According to ML-r2SCAN+rVV10 with HSE06 band edges, a terbium-for-lead substitution in ZrPbCl₆ [P2/c] (under the most favorable growth conditions for the defect) (remark: further charges may be stable) has a formation energy (charge 0, Fermi level at VBM) of 1.24 eV. According to ML-r2SCAN with HSE06 band edges, a Bi atom occupying an I lattice site (Bi_I) in CsIO3 [No. 160] (in the growth limit that most favours this defect) (remark: further charges may be stable) has a formation energy (charge 0, Fermi level at VBM) of 1.52 eV. According to ML-r2SCAN+rVV10 with HSE06 band edges, N on S's site in PbS [Fm-3m] (in the growth that favours it most) (remark: further charges may be stable) has a formation energy (charge 0, Fermi level at VBM) of 3.25 eV. According to ML-r2SCAN+rVV10 with HSE06 band edges, a Fe atom occupying a Nb lattice site (Fe_Nb) in NbCu3Te4 [No. 215] (in the growth limit that most favours this defect) (remark: further charges may be stable) has a formation energy (charge 0, Fermi level at VBM) of 0.40 eV. At the ML-r2SCAN+rVV10 with HSE06 band edges level, a La atom occupying a Sr lattice site (La_Sr) in Sr4NaSiS4 [No. 50] (in the growth limit that most favours this defect) (remark: further charges may be stable) shows a formation energy (charge 0, Fermi level at VBM) of 0.84 eV. According to ML-r2SCAN with HSE06 band edges, the H interstitial (H_i) in HfBaSi3O9 [No. 188] (in the growth limit that most favours this defect) (remark: further charges may be stable) has a formation energy (charge 0, Fermi level at VBM) of 3.08 eV. At the ML-r2SCAN with HSE06 band edges level, a vanadium atom occupying a Ti lattice site in TiMg3BaN4 [No. 8] (in the growth limit that most favours this defect) (remark: further charges may be stable) shows a formation energy (charge 0, Fermi level at VBM) of 0.70 eV. At the ML-r2SCAN with HSE06 band edges level, the O self-interstitial (O_i) in C11H11NO4S [No. 2] (in the growth limit that most favours this defect) (remark: further charges may be stable) shows a formation energy (charge 0, Fermi level at VBM) of 1.84 eV. At the ML-r2SCAN+rVV10 with HSE06 band edges level, a Br atom occupying a Se lattice site (Br_Se) in GeSe2 [No. 5] (in the growth limit that most favours this defect) (remark: further charges may be stable) shows a formation energy (charge 0, Fermi level at VBM) of 1.31 eV. According to ML-r2SCAN with HSE06 band edges, antisite O on the Se sublattice (O_Se) in Dy2OSe2 [No. 14] (in the growth limit that most favours this defect) (remark: further charges may be stable) has a formation energy (charge 0, Fermi level at VBM) of 1.37 eV. At the ML-r2SCAN with HSE06 band edges level, Zn on Tl's site in Tl3Zn2F7 [I4/mmm] (in the growth that favours it most) (remark: further charges may be stable) shows a formation energy (charge 0, Fermi level at VBM) of 2.21 eV. According to ML-r2SCAN with HSE06 band edges, P on N's site in GaN [P63mc] (in the growth that favours it most) (remark: further charges may be stable) has a formation energy (charge 0, Fermi level at VBM) of 2.54 eV. At the ML-r2SCAN with HSE06 band edges level, an Y atom occupying a Sr lattice site (Y_Sr) in Sr2P2O7 [No. 12] (in the growth limit that most favours this defect) (remark: further charges may be stable) shows a formation energy (charge 0, Fermi level at VBM) of 2.72 eV. According to ML-r2SCAN with HSE06 band edges, Se on P's site in ZnSnP14 [Pnma] (in the growth that favours it most) (remark: further charges may be stable) has a formation energy (charge 0, Fermi level at VBM) of 1.37 eV. At the ML-r2SCAN+rVV10 with HSE06 band edges level, the Hf vacancy (V_Hf) in HfCa4P2Se3 [No. 166] (in the growth limit that most favours this defect) (remark: further charges may be stable) shows a formation energy (charge 0, Fermi level at VBM) of 3.58 eV. At the ML-r2SCAN+rVV10 with HSE06 band edges level, a Br atom occupying a Te lattice site (Br_Te) in ZrGeTe4 [No. 36] (in the growth limit that most favours this defect) (remark: further charges may be stable) shows a formation energy (charge 0, Fermi level at VBM) of 1.01 eV.